Machine-learning estimates, not calculations

| Crystal | System | Functional | Migration barrier [eV] |
|---|---|---|---|
| wurtzite zinc monoxide | vacancy-mediated As diffusion on the Zn sublattice, 1+ charge state | ML-predicted r2SCAN | 2.07 |